crystal  theory  remark  electron injection barrier [eV]
ZrNi contact on ZnS (001)  ML-r2SCAN with HSE06 band edges  this method failed a lab check  1.00